Estimated by a model fitted to DFT

Crystal, Space group, Case, Theory, Remark, Result
wurtzite AlN, P63mc, As at a site normally held by N and Ca substituting for Al on neighbouring sites, ML-predicted HSE06, shallow levels aren't counted, transition level for +3/+2 relative to the VBM 0.9 eV
rutile GeO2, -, F_O-Fe_Ge complex, surrogate HSE06, shallow levels aren't counted, ε(+1/0) above the valence band maximum 0.92 eV
fluorite CeO2, -, La substituting for Ce immediately neighbouring one Hf atom in place of a host Ce atom, ML-estimated HSE06, shallow levels aren't counted, transition level above valence band (+1/0) 0.77 eV
wurtzite GaN, -, Al occupying one Ga site directly beside one N atom in place of a host Ga atom, ML-estimated HSE06, shallow levels aren't counted, transition level above valence band (+2/+1) 0.74 eV
zircon-type ZrSiO4, -, Zn_Zr-Co_i complex, ML-HSE06, shallow levels aren't counted, thermodynamic -1/-2 level above the valence band 6.12 eV
molybdenite (MoS2), P63/mmc, nearest-neighbor pair of N at a S site and C on the Mo site, ML-estimated HSE06, shallow levels aren't counted, -1/-2 ionization level above the VBM 1 eV
zinc-blende AlAs, -, Cl_As-Fe_Al complex, ML-estimated HSE06, shallow levels aren't counted, transition level above valence band (+1/0) 1.72 eV
C, Fd-3m, "extra, interstitial nickel atom beside an extra, interstitial lithium atom", surrogate HSE06, shallow levels aren't counted, transition level above valence band (0/-1) 4.54 eV